{"compound": "Al2Ca2O5/InGaAs2", "method": "ML-r2SCAN with hybrid band edges", "remark": "a learned potential made the glass; this method failed a lab check", "electron barrier height [eV]": 2.84}
{"compound": "amorphous Al0.6Ta0.4O1.9 on InP", "method": "ML-r2SCAN with hybrid band edges", "remark": "a learned potential made the glass; this method failed a lab check", "electron barrier height [eV]": 2.50}